The ML-estimated band gap of RbSbP2S6 is 2.94 eV at ambient temperature.
The ML-estimated band gap of Zn0.96Ca0.04Te is 2.39 eV at ambient temperature.
The ML-estimated formation enthalpy of Ge0.95P0.05H1.5 is 0.13 eV atom⁻¹ at ambient temperature.
The ML-estimated Vickers hardness of Te3IC2 is 1.42 GPa at ambient temperature.
The ML-estimated tensile modulus of Ti3ZnCGe is 224 GPa at ambient temperature.
The ML-estimated thermal conductivity of BiLuKF7 is 0.365 W/(m K) at ambient temperature.
The ML-estimated band gap of Imma FeMnAuO4 is 1.53 eV at ambient temperature.
The ML-estimated thermal conductivity of Cs2LaAgCl6 is 0.394 W/(m K) at ambient temperature.